According to ML-hybrid DFT (HSE06), the (2-1-13) surface of CaTc(BO3)2 (space group R-3) (from the bulk band edges) has an ionization energy of 7.13 eV.
According to ML-hybrid DFT (HSE06), the BiCa₄OP (001) surface (space group I4mm, tetragonal) (from the bulk band edges) has an ionization energy of 3.90 eV.
At the ML-hybrid DFT (HSE06) level, the (213) surface of AgGaS2 (space group I-42d) (from the bulk band edges) shows an ionization energy of 6.59 eV.
At the ML-hybrid DFT (HSE06) level, the (021) surface of Li3NbO4 (space group P2/c) (from the bulk band edges) shows an ionization energy of 7.70 eV.
According to ML-hybrid DFT (HSE06), the GdS₂Tl (101̄1) surface (space group R3̄m, rhombohedral) (from the bulk band edges) has an ionization energy of 4.88 eV.
At the ML-hybrid DFT (HSE06) level, the (010) surface of Cs4Fe2O5 (space group P21/c) (from the bulk band edges) shows an ionization energy of 3.48 eV.
According to ML-DFT (r2SCAN), the BaFSbZn (100) surface (space group P4/nmm, tetragonal) (from the bulk band edges) has an ionization energy of 3.27 eV.
At the ML-DFT (r2SCAN) level, the CuF₈Tl₂ (110) surface (space group P2₁/c, monoclinic) (from the bulk band edges) shows an ionization energy of 8.67 eV.
According to ML-hybrid DFT (HSE06), the (001) surface of InGa2Se4 (space group P43212) (from the bulk band edges) has an ionization energy of 5.79 eV.
According to ML-hybrid DFT (HSE06), the (01-1) surface of ZnCd2SeS2 (space group P-1) (from the bulk band edges) has an ionization energy of 6.54 eV.
According to ML-r2SCAN+rVV10, the In₂Se₅ (111̄) surface (space group Cc, monoclinic) (from the bulk band edges) has an ionization energy of 5.61 eV.
At the ML-hybrid DFT (HSE06) level, the LaNOSr (111) surface (space group P4/mmm, tetragonal) (from the bulk band edges) shows an ionization energy of 2.39 eV.
According to ML-hybrid DFT (HSE06), the LaO₃Sc (001) surface (space group Pnma, orthorhombic) (from the bulk band edges) has an ionization energy of 6.64 eV.
According to ML-DFT (r2SCAN), the Bi₆O₃₆SbY₁₇ (111) surface (space group P1, triclinic) (from the bulk band edges) has an ionization energy of 4.86 eV.
At the ML-hybrid DFT (HSE06) level, the BCaF₅ (001) surface (space group C2/c, monoclinic) (from the bulk band edges) shows an ionization energy of 10.86 eV.
At the ML-hybrid DFT (HSE06) level, the (10-2) surface of C4H4N4O2Mg (space group P21/c) (from the bulk band edges) shows an ionization energy of 7.73 eV.
At the ML-DFT (r2SCAN) level, the (11-1) surface of RhSi3P2 (space group P1) (from the bulk band edges) shows an ionization energy of 5.25 eV.
At the ML-r2SCAN+rVV10 level, the GaLiSe₄Zn₂ (102) surface (space group I4̄2m, tetragonal) (from the bulk band edges) shows an ionization energy of 6.06 eV.
According to ML-hybrid DFT (HSE06), the (001) surface of NaDyMgWO6 (space group P21) (from the bulk band edges) (remark: 4f levels left out) has an ionization energy of 6.43 eV.
According to ML-DFT (r2SCAN), the InPO₄·H₂O (001) surface (space group P1̄, triclinic) (from the bulk band edges) has an ionization energy of 7.89 eV.
At the ML-hybrid DFT (HSE06) level, the LiMnO₆Si₂ (100) surface (space group P1̄, triclinic) (from the bulk band edges) shows an ionization energy of 7.59 eV.
At the ML-DFT (r2SCAN) level, the CLaOSc (112̄0) surface (space group P6₃mc, hexagonal) (from the bulk band edges) shows an ionization energy of 2.56 eV.
According to ML-hybrid DFT (HSE06), the Fe₄HgMg₁₂O₁₉V (131) surface (space group C2/m, monoclinic) (from the bulk band edges) has an ionization energy of 3.71 eV.
At the ML-hybrid DFT (HSE06) level, the Dy₂O₄SeSi (021) surface (space group Pbcm, orthorhombic) (from the bulk band edges) (remark: 4f levels left out) shows an ionization energy of 5.92 eV.